These calculated values have been blurred a little, so none is exact

crystal  symmetry  case  functional  remark  result
cubic InP  F-43m  N_P-V_P complex  approximate HSE06  -  binding energy (positive if they attract) (between neutral defects) 0.71 eV
CdTe  -  Cd-site Ti with an adjacent Cd vacancy in the 0 charge state, zinc-blende  approximate HSE06  -  energy barrier for diffusion (excluding formation) (in all three dimensions) 0.87 eV
Si3N4  P63/m  +2 state of Mg_int, β-phase  approximate r2SCAN  -  migration barrier (along [0 0 1]) 0.44 eV
anatase TiO2  I41/amd  F_O substitutional defect directly beside the V_O defect  approximate HSE06  -  fixed-charge binding energy (q = +3) -0.4 eV
monoclinic HfO2  -  Sr_Hf substitutional defect and the C_O substitutional defect side by side  approximate HSE06  the host may rearrange around C_O–Sr_Hf(+1)  energy of the +1/-1 transition above the valence band top 3.02 eV
2H-MoS2  P63/mmc  O_S substitution next to a V_S vacancy  approximate HSE06  -  binding energy of the complex formed via O_S(0) + v_S(-1) → O_S–v_S(-1) 0.15 eV
cubic Sc2O3  -  Al on Sc's site next to a vacancy of O  approximate HSE06  at or just beyond a band edge in HSE06  charge transition level (-1/-2) below the conduction band minimum 0.11 eV
α-Al2O3  -  C on O's site next to C on O's site  approximate HSE06  a level of C_O–C_O may be missing  binding energy in the neutral charge state 3.74 eV